# Approximate values from a learned model for real and hypothetical materials (not first-principles results)

When monoclinic RbYMg<sub>8</sub>Se<sub>7</sub>S<sub>3</sub> (Cc, monoclinic) (temperature: 300) is calculated with ML-DFT (r2SCAN), the mean lattice thermal conductivity with one isotope of each element at 300 K by the Boltzmann equation in r2SCAN is 1.75 W/(m K).
When a film of Hf<sub>0.7</sub>Sc<sub>0.3</sub>O<sub>1.13</sub>N<sub>0.48</sub> on 1L WS<sub>2</sub> is calculated with ML-r²SCAN with hybrid band edges (remark: a learned potential made the glass; this method failed a lab check), the electron barrier is 1.70 eV.
We ran an ML model of a dielectric-dependent hybrid+SOC on KNbO<sub>3</sub>/Y<sub>0.5</sub>Bi<sub>0.5</sub>ScO<sub>3</sub>, pseudomorphic on BiInO<sub>3</sub>(001) (remark: this method failed a lab check) and found that its hole barrier from the first layer into the second is -0.32 eV.
We ran ML-PBE0 on monoclinic KSbO<sub>3</sub> (C2/m, monoclinic) (remark: without LO-TO splitting) and found that its highest zone-center phonon frequency is 748 cm⁻¹.